Machine-learning estimates, not calculations

{"formula": "cubic TiW (100) [bcc (100)]/W (110) (Im-3m) interface", "xc": "estimated r2SCAN+rVV10", "interfacial work of separation [J/m^2]": 4.97}
{"formula": "Cmce LaOS(111) on Fm-3m AgBr(110)", "xc": "estimated r2SCAN+rVV10", "interfacial work of separation [J/m^2]": 0.69}
{"formula": "R-3m CuInO2(01-12) on Fm-3m CaTe(100)", "xc": "estimated r2SCAN+rVV10", "interfacial work of separation [J/m^2]": 0.78}
{"formula": "Fd-3m La2Sn2O7(100) on P4/nmm BiOF(001)", "xc": "estimated r2SCAN+rVV10", "interfacial work of separation [J/m^2]": 0.84}
{"formula": "Pb (001)/SrF2 (110) (fluorite structure) interface", "xc": "estimated r2SCAN+rVV10", "remark": "this method failed a lab check: a work of adhesion's change between two substrates", "interfacial work of separation [J/m^2]": 0.28}
{"formula": "hexagonal WS2 (0001)/tetragonal PbTiO3 (100) interface", "xc": "estimated r2SCAN+rVV10", "interfacial work of separation [J/m^2]": 0.46}
{"formula": "P4/mmm CoPt(100) on Pm-3m RbGeI3(110)", "xc": "estimated r2SCAN+rVV10", "remark": "this method failed a lab check: work of separation", "interfacial work of separation [J/m^2]": 1.57}
{"formula": "tetragonal Co2B (110)/tetragonal Hf3Si2 (110) interface", "xc": "estimated r2SCAN+rVV10", "interfacial work of separation [J/m^2]": 4.91}
{"formula": "hexagonal Sc2O2S (0001)/tetragonal TaBO4 (100) interface", "xc": "estimated r2SCAN+rVV10", "interfacial work of separation [J/m^2]": 1.31}
{"formula": "tetragonal PdHg (101)/rhombohedral PtCoO2 (0001) interface", "xc": "estimated r2SCAN+rVV10", "interfacial work of separation [J/m^2]": 3.87}
{"formula": "tetragonal Sn (110)/cubic Co2MnSn (110) interface", "xc": "estimated r2SCAN+rVV10", "interfacial work of separation [J/m^2]": 2.15}
{"formula": "cubic PaAs (100)/orthorhombic AlO2H (100) interface", "xc": "estimated r2SCAN+rVV10", "remark": "this method failed a lab check: work of separation", "interfacial work of separation [J/m^2]": 0.6}